Within ML-hybrid DFT (HSE06), La1 Rb2 S4 Y1 [#5] is found to have an electronic polarizability of 27.7 Å³ per formula unit.
Co1 Cr1 In2 O6 [#146] was studied in ML-r2SCAN+U and HSE06, where its electronic polarizability equals 14.7 Å³ per formula unit.
O6 Rb1 Sc1 Si2 [#15] was studied in ML-DFT (r2SCAN), where its electronic polarizability equals 12.1 Å³ per formula unit.
Within ML-hybrid DFT (HSE06), Al2 Cd1 Hg2 S1 Te5 [#2] is found to have an electronic polarizability of 56.1 Å³ per formula unit.